Formula, Space group, Case, Functional, Remark, Result
V(110) on Ti-ended TiB2(0001) (aluminium diboride structure), -, -, ML-r²SCAN+rVV10, -, metal–substrate distance 2.38 Å
Sr2MgIn6, "P-3m1, no. 164", -, ML-r²SCAN, -, spectral position of the reflectivity minimum 509 nm
Ir6Pt9Au5, "P-43m, no. 215", -, ML-r²SCAN+rVV10, -, absolute spin polarisation at the Fermi level 2.8 %
Y2NBr2H, "C2/m, no. 12", 300 K, ML-r²SCAN+rVV10, -, CV 1.61 MJ/(m³ K)
Ag8GaAl2, "P21/m, no. 11", -, ML-r²SCAN, -, ΘD 229 K
Ta3Mo2Zn6, P63/mcm, -, ML-r²SCAN, -, average speed of sound 3.28 km/s
NiGe(111) (MnP type) with a CuZn(110) overlayer, -, -, ML-r²SCAN+rVV10, this method failed a lab check, wetting angle θ 58 degrees
TaBa3Zn4, "P4/mmm, no. 123", -, ML-r²SCAN, -, ħω_p (max) 3.80 eV